Properties predicted by machine learning for possibly hypothetical materials (not simulated directly).

* Al2O3 in R-3c, Mg on Al's site: ML-PBE0 (remark: further charges may be stable) transition level above valence band (0/-1) 1.2 eV
* ordered FeSe₀.₇₅S₀.₂₅ in P1̄, triclinic, vacancy on the S sublattice: ML-DD-RSH-CAM (remark: further charges may be stable) transition level above valence band (0/-1) 1.4 eV